ML estimates for possibly hypothetical materials:

Crystal & Space group & Method & Remark & Estimated band gap [eV] \\
\hline
Al1 Nb1 O1 Pd6 Sn1 Ti2 & I4/mmm, No. 139 & ML-HSE & - & 0.00 \\
Bi1 C2 O6 Tl1 & C2/c, No. 15 & ML-HSE & - & 4.90 \\
Dy1 Li3 Np2 Te6 & P$\bar{1}$, No. 2 & ML-HSE & 4f levels left out & 1.39 \\
Cs2 K1 Np2 S7 & P$\bar{4}$2c, No. 112 & ML-HSE & - & 0.81 \\
FrSiTaO5 & P21/c & ML-HSE & - & 5.24 \\
Mg4Cd8Zn4Te15Se & P1 & ML-HSEsol & - & 2.01 \\
Ba1 Ga2 Ge2 O8 & P2$_1$/c, No. 14 & ML-HSE & - & 5.30 \\
Bi2 Cd1 Cs2 Mg1 & P$\bar{4}$m2, No. 115 & ML-G0W0 with spin-orbit coupling & - & 0.48 \\
C$_7$H$_7$KO$_6$S & P$\bar{1}$, No. 2 & ML-HSE & - & 4.57 \\
In3Co8Ir4S24 & P63/mmc & ML-HSE & - & 0.00 \\
Cu23 O24 Sr1 & P$\bar{1}$, No. 2 & ML-HSE & - & 2.59 \\
Cu1 Hg2 La1 S4 & I$\bar{4}$2m, No. 121 & ML-HSE & - & 1.08 \\